Values estimated by a neural network for real and hypothetical materials:

1. Hf2NiAs2 [C2/m], (20-1) surface: ML-DFT (r2SCAN) adsorption energy of H by r2SCAN -0.40 eV
2. MnGa2Ge6As3Pd27 [P4/mmm], (001) surface: an ML model of the study of adsorption in HSE06 (starting from r2SCAN+rVV10's structures) adsorption energy of CO by HSE06 -1.24 eV
3. Sc4Be2Si3N3 [P-3], (01-11) facet: ML-RPBE adsorption energy of N by RPBE -1.18 eV
4. Hf9N10 [P2/m], (001) facet: ML-RPBE adsorption energy of H by RPBE -0.23 eV
5. LiMg2ScS4 [P2/m], (001) surface: an ML model of the study of adsorption in HSE06 (starting from r2SCAN's structures) adsorption energy of H by HSE06 1.50 eV
6. HfZr3N2 [P-3m1], (20-21) surface: ML-RPBE adsorption energy of H by RPBE -1.36 eV
7. C7H7NO3S [P-1], (011) surface: an ML model of the study of adsorption in HSE06+D4 (starting from r2SCAN's structures) adsorption energy of CO by HSE06+D4 -0.25 eV
8. Ca3Rh4Sn4 [I-43m], (211) facet: an ML model of the study of adsorption in HSE06 (starting from r2SCAN's structures) adsorption energy of CO by HSE06 -2.29 eV
9. Mn3O4 [P4/n], (001) surface: ML-DFT (r2SCAN) adsorption energy of NH3 by r2SCAN -1.11 eV
10. TiAlSi [Cmcm], (010) surface: ML-RPBE adsorption energy of H by RPBE 0.15 eV
11. YAg [Pm-3m], (110) surface: ML-BEEF-vdW, on RPBE's structures adsorption energy of H by BEEF-vdW -0.64 eV
12. Hf4Sc4SiN7 [R3], (10-11) facet: an ML model of the study of adsorption in HSE06 (starting from r2SCAN's structures) adsorption energy of N by HSE06 -1.37 eV
13. ordered In0.75Ga0.25Sb [P-43m], (100) facet: ML-RPBE adsorption energy of CO by RPBE 0.02 eV
14. LaCuSe2O8 [P-1], (100) facet: an ML model of the study of adsorption in HSE06 (starting from r2SCAN+rVV10's structures) adsorption energy of CO by HSE06 -0.59 eV
15. LaY3As2Se2 [R-3m], (01-15) facet: ML-RPBE adsorption energy of O by RPBE -1.08 eV
16. Cu3Te2 [P21/m], (20-1) surface: an ML model of the study of adsorption in HSE06+D4 (starting from r2SCAN's structures) adsorption energy of CO by HSE06+D4 -0.61 eV
17. SrLa2Ag3 [Cmcm], (110) facet: ML-RPBE adsorption energy of C by RPBE 2.28 eV
18. Ti6BeC [R-3], (3-2-12) surface: an ML model of the study of adsorption in HSE06 (starting from r2SCAN's structures) adsorption energy of S by HSE06 -3.88 eV
19. Bi3Sb [P-421c], (001) facet: an ML model of the study of adsorption in HSE06+D4 (starting from r2SCAN's structures) adsorption energy of N by HSE06+D4 1.90 eV
20. HfNb5C4 [C2/m], (010) facet: ML-RPBE adsorption energy of H by RPBE -0.97 eV
21. ScRu [Fm-3m], (100) facet: ML-DFT (r2SCAN) adsorption energy of NH3 by r2SCAN -1.10 eV
22. Ta2MnPd9 [P4/mmm], (001) facet: ML-RPBE adsorption energy of O by RPBE -0.17 eV
23. GaAl(BO3)2 [R-3], (0001) surface: an ML model of the study of adsorption in HSE06 (starting from r2SCAN's structures) adsorption energy of H by HSE06 0.71 eV
24. Ho2Rh2Pb [Cmmm], (010) surface: ML-DFT (r2SCAN) adsorption energy of CO by r2SCAN -1.92 eV
25. zirconium diphosphide [Pnma], (210) facet: an ML model of the study of adsorption in HSE06+D4 (starting from r2SCAN's structures) adsorption energy of O by HSE06+D4 -0.60 eV
26. Ba3Ra3Ga4As8 [P-1], (111) facet: an ML model of the study of adsorption in HSE06 (starting from r2SCAN+rVV10's structures) adsorption energy of S by HSE06 -0.92 eV
27. Hg4PtO6 [R-3c], (11-20) surface: an ML model of the study of adsorption in HSE06+D4 (starting from r2SCAN's structures) adsorption energy of NH3 by HSE06+D4 -1.26 eV
28. SrRuN3 [P2/m], (10-1) facet: ML-RPBE adsorption energy of OH by RPBE -0.21 eV
29. GaTaSe [P4/nmm], (001) facet: ML-RPBE adsorption energy of S by RPBE 1.00 eV
30. Sc2SiO [P4/nmm], (001) facet: ML-RPBE adsorption energy of H by RPBE 0.25 eV
31. Ti14Ga3Si6Bi3C6 [P4/nmm], (104) surface: an ML model of the study of adsorption in HSE06 (starting from r2SCAN's structures) adsorption energy of N by HSE06 -1.15 eV
32. Tb2Cr2C3 [C2/m], (001) facet: ML-DFT (r2SCAN) adsorption energy of F by r2SCAN -3.28 eV